Surrogate-model predictions

- hexagonal NbSi2(0001) deposited on tetragonal TaO2(100): surrogate r²SCAN+rVV10 work of separation W_sep 1.91 J m⁻²
- Im-3m Li(110) on Pm-3m ThRh3(110): surrogate r²SCAN+rVV10 work of separation W_sep 2.73 J m⁻²
- Fm-3m TaN(100) on Pm-3m TbMg(100): surrogate r²SCAN+rVV10 work of separation W_sep 2.54 J m⁻²
- cubic ZrRu(100) deposited on tetragonal Ni3P(110): surrogate r²SCAN+rVV10 work of separation W_sep 3.86 J m⁻²